Task: estimate the ML-r²SCAN+rVV10 result for non-crystalline Al2O3-HfO2-La2O3 (molar ratio 45.3:43.8:10.9) (remark: a learned potential made the glass).
Answer: energy of formation -3.47 eV atom⁻¹